Fm-3m PbF2(110) on Fm-3m SrF2(110); ML-r²SCAN+rVV10 (remark: this method failed a lab check); ideal work of separation (W_sep) 0.97 J m-2
cubic V (110) on cubic LaMg3 (100); ML-r²SCAN+rVV10 (remark: this method failed a lab check); ideal work of separation (W_sep) 2.67 J m-2
cubic VN (100) on trigonal CaMg2N2 (0001); ML-r²SCAN+rVV10 (remark: this method failed a lab check); ideal work of separation (W_sep) 1.29 J m-2
cubic Ca3PN (100) on trigonal CaZn2P2 (0001); ML-r²SCAN+rVV10 (remark: this method failed a lab check); ideal work of separation (W_sep) 1.38 J m-2
cubic ThP (100) on orthorhombic ZrGe2 (010); ML-r²SCAN+rVV10 (remark: this method failed a lab check); ideal work of separation (W_sep) 2.16 J m-2
trigonal SnSe2 (0001) on cubic BP (110), fit 3; ML-r²SCAN+rVV10 (remark: this method failed a lab check); ideal work of separation (W_sep) 0.39 J m-2
tetragonal TiAl3 (112) on hexagonal Ba4Ta2O9 (0001); ML-r²SCAN+rVV10 (remark: this method failed a lab check); ideal work of separation (W_sep) 0.37 J m-2
cubic TmTl (110) on hexagonal MoTe2 (0001); ML-r²SCAN+rVV10 (remark: this method failed a lab check); ideal work of separation (W_sep) 0.76 J m-2
hexagonal NbSi2 (10-11) on triclinic Te3SeO8 (001); ML-r²SCAN+rVV10 (remark: this method failed a lab check); ideal work of separation (W_sep) 1.12 J m-2
tetragonal AgInS2 (110) on orthorhombic Si2N2O (010); ML-r²SCAN+rVV10 (remark: this method failed a lab check); ideal work of separation (W_sep) 1.24 J m-2
I4/mcm Mo2B(001) on R-3m RbNdS2(10-14); ML-r²SCAN+rVV10 (remark: this method failed a lab check); ideal work of separation (W_sep) 1.47 J m-2
P-3m1 Co2AlSi2(0001) on P-3m1 MgAl2C2(0001); ML-r²SCAN+rVV10 (remark: this method failed a lab check); ideal work of separation (W_sep) 1.79 J m-2
tetragonal Ba4Sb2O (001) on rhombohedral BaSiF6 (11-20); ML-r²SCAN+rVV10 (remark: this method failed a lab check); ideal work of separation (W_sep) 0.41 J m-2
InSe (0001) (P-6m2) on cubic HfN (100); ML-r²SCAN+rVV10 (remark: this method failed a lab check); ideal work of separation (W_sep) 1.18 J m-2
TaN (11-20) (P-6m2) on cubic KF (100); ML-r²SCAN+rVV10 (remark: this method failed a lab check); ideal work of separation (W_sep) 1.06 J m-2
Immm LiC(011) on Fddd Ag2SO4(001), fit 2; ML-r²SCAN+rVV10 (remark: this method failed a lab check); ideal work of separation (W_sep) 0.87 J m-2